tetragonal O$_{4}$PbW (space group I4$_{1}$/a, #88), Nd-on-Pb substitution by ML-HSE06 (remark: further charges may be stable; 4f levels left out) → (0/+1) donor level above the valence band 3.65 eV
monoclinic PbTi$_{3}$O$_{7}$(101)/rhombohedral GeTe(11-20) interface by ML-r²SCAN+rVV10 with HSE06 band edges → VBO (PbTi$_{3}$O$_{7}$ relative to GeTe) -2.74 eV
LaZnAsO (space group P4/nmm), N on O's site, in the growth that favours it most by ML-r²SCAN with HSE06 band edges (remark: further charges may be stable) → formation energy with the Fermi level at midgap 0.50 eV
a-SiO$_{2}$–Mg$_{3}$Ba interface by ML-r2SCAN (remark: a learned potential made the glass) → rigid work of separation 1.91 J/m2
monolayer Sb2Te3 on Y(10-10) by ML-r²SCAN+rVV10 → unrelaxed W$_{sep}$ 4.77 J/m2
monolayer SnO on an AuIn$_{2}$(111) electrode by ML-r²SCAN+rVV10 with HSE06 band edges (remark: this method failed a lab check) → E$_{c}$ − E$_{F}$ at the interface 1.69 eV
monoclinic O$_{3}$Sb$_{2}$ (space group C2/m, #12), Si-on-Sb substitution, in the growth that favours it most by ML-r²SCAN with HSE06 band edges (remark: further charges may be stable) → formation energy with the Fermi level at midgap 2.56 eV
cubic Ge(100)/wolframite NiWO$_{4}$(120) interface by ML-r²SCAN+rVV10 with HSE06 band edges → VBO (Ge relative to NiWO$_{4}$) 3.14 eV
Al-Sc-O-N glass (cation ratio Al:Sc = 83:17, N/(N+O) = 0.37) by ML-r²SCAN with HSE06's shift (remark: a learned potential made the glass; this method failed a lab check) → predicted Tauc-plot optical bandgap 4.46 eV
amorphous SiO2/HfO2 with an oxide layer of 75% Rb and 25% Sc by ML-r2SCAN (remark: a learned potential made the glass; this method failed a lab check; the HfO2 is largely crystalline) → V$_{th}$ shift -1.669 V
BiSc₀.₅Al₀.₅O₃–PbTi₀.₇₅Sn₀.₂₅O₃ heterointerface, strained to AgNbO₃ (001) by an ML model of a dielectric-dependent hybrid with spin–orbit coupling (remark: this method failed a lab check) → VBO (BiAl$_{0.5}$Sc$_{0.5}$O$_{3}$ relative to PbSn$_{0.25}$Ti$_{0.75}$O$_{3}$) -0.27 eV
orthorhombic CdH$_{2}$ (space group Ibam, #72) by ML-r2SCAN → static dielectric constant 10.8